# Values estimated by a neural network for real and hypothetical materials (not calculations)

We ran ML-r2SCAN+rVV10 on CsGdZnTe₃ (Cmcm) and found that its isotropic average of the lattice thermal conductivity tensor at 300 K without isotopic disorder (phonon Boltzmann equation, r2SCAN meta-GGA) is 1.1 W/m·K.
We ran ML-DFT (r2SCAN) on CsP₂IO₈ (C2/m) (evaluated at temperature T = 300 K) and found that its κ_L (isotopically pure) is 1.6 W/m·K.
We ran ML-DFT (r2SCAN) on BaIn₂P₂ (R3̄m) (evaluated at temperature T = 300 K) and found that its κ_L (isotopically pure) is 8 W/m·K.
When Hf7SiO16 (P-1) (temperature: 300) is calculated with ML-DFT (r2SCAN), the isotropic average of the lattice thermal conductivity tensor at 300 K without isotopic disorder (phonon Boltzmann equation, r2SCAN meta-GGA) is 4 W/m·K.